## AlSbSe₃ (Cmc2₁)
ML-r2SCAN results
shear modulus of elasticity: 9.8 GPa

## RbErP₂S₇ (P2₁/c)
ML-r2SCAN results
shear modulus of elasticity: 10.7 GPa

## Mg₈Ge₇OsO₁₆ (P1)
ML-r2SCAN results
shear modulus of elasticity: 36.7 GPa

## Cr₂Ni₉Cu (Pbcm)
ML-r2SCAN results
shear modulus of elasticity: 94 GPa

## ReAlGa (P3)
ML-r2SCAN+rVV10 results
shear modulus of elasticity: 97 GPa

## BaN₆ (barium diazide) (P6₃/mmc)
ML-r2SCAN+rVV10 results
shear modulus of elasticity: 14.0 GPa

## BiAlO₂ (Pna2₁)
ML-r2SCAN results
shear modulus of elasticity: 33.2 GPa

## CaPb5 (Cmmm)
ML-r2SCAN results
shear modulus of elasticity: 10.4 GPa